Machine-learning estimates, not calculations

Compound & Method & Remark & Result \\
\hline
Im-3m W(100) on I4/mcm CuAl2(211) & ML-predicted r2SCAN+rVV10 & - & separation work 4.53 J m-2 \\
Pt(001)/orthorhombic perovskite-type NaTaO₃(010) & ML-predicted r2SCAN+rVV10 & this method failed a lab check: a work of adhesion's change between two substrates & ideal work of separation (W_sep) 0.98 J m-2 \\
Pm-3m LaSn3(110) on Pm-3m SrTl(100) & ML-predicted r2SCAN+rVV10 & - & separation work 1.48 J m-2 \\
ZrB₂(0001)/MgCl₂(0001) interface & ML-predicted r2SCAN+rVV10 & this method failed a lab check: work of separation & separation work 0.24 J m-2 \\